Surrogate-model predictions

| formula | method | remark | work of separation [J/m²] |
|---|---|---|---|
| PtTe(0001)/TeO2(110) | ML-estimated r²SCAN+rVV10 | this method failed a lab check: work of separation | 0.26 |
| Fm-3m CaS(100) on Fm-3m MgS(100) | ML-estimated r²SCAN+rVV10 | - | 0.37 |
| Cmcm YGe3(010) on P63/mmc Cr2AlC(10-10) | ML-estimated r²SCAN+rVV10 | - | 1.99 |
| Ti-terminated Ti5Si3(10−11)/Be(0001) interface | ML-estimated r²SCAN+rVV10 | this method has passed no lab check, and failed one on pairs that react | 3.01 |